Estimates, from a fitted model

Each compound, then its ML-estimated total thermal conductivity [W/mK]
Eu2CuPtSe4S2 1.54
CdNa2Se2O8 1.67
Y2Te3 (space group R-3m, no. 166) 2.08
CoSbPt 14.3
PdCdBi (space group F-43m) 25.7
Tl3SbSe3 0.318
Cd0.92Be0.08Te 2.15
Sr1.004Zn0.982Fe0.0108Mg0.0002Mn0.003C2O6 2.56
Sr2RuS4 1.28
Gd2.97Pb0.03Fe5O12 4.43
AgIn0.2Pd0.8Te2 7.5
BiCuSeF2 0.78
SrMgC2O6 3.14
GaBa3Sb3 0.86
Mg2Ge0.47Si0.53 4.09
Pb2Cs9Br13 0.304
HoGaO3 6.7
KPb0.4Sn0.6I3 0.285
FeTe3Ge 1.66
CuMnO3 4.83
KAg5Te3 0.210
GeC0.97Ga0.03 (space group F-43m, no. 216) 206
Mn2MgSb2 3.48
W2Ni2Fe4InAl 8.0
AgDyCs2Cl6 0.459
K9GaSb4 0.79
InS2 2.35
ZnGa1.73Al0.27O4 8.4
HfSbMn (space group F-43m, no. 216) 9.9
Na3SnN7 (space group P21/m) 3.55
SnCu8Sb4 24.4
Cd0.68Be0.32Te 1.96